HfZrAs2Se2 (space group Imm2) | ML-r2SCAN | bare plasma frequency ω_pl 1.44 eV
Fe3Ir (space group P4/mmm) | ML-r2SCAN | bare plasma frequency ω_pl 5.26 eV
Zr2ZnGa2Al3 (space group P-4m2) | ML-r2SCAN | bare plasma frequency ω_pl 4.81 eV
TbMnSi (space group P4/nmm) | ML-r2SCAN | bare plasma frequency ω_pl 1.33 eV
Li2LaGa4 (space group R-3m) | ML-r2SCAN | bare plasma frequency ω_pl 3.69 eV
HgGe2Bi2 (space group C2/m) | ML-r2SCAN+rVV10 | bare plasma frequency ω_pl 4.70 eV
SrMg2Re (space group Cmcm) | ML-r2SCAN | bare plasma frequency ω_pl 3.14 eV
NiRhGa (space group F-43m) | ML-r2SCAN | bare plasma frequency ω_pl 5.82 eV